ML-DFT-r2SCAN predicts that GaLaSeO<sub>6</sub> [P312] has a high-frequency relative permittivity of 3.81.
ML-r2SCAN and HSE06 predicts that PbSnSrF<sub>8</sub> [Cm] has a high-frequency relative permittivity of 2.46.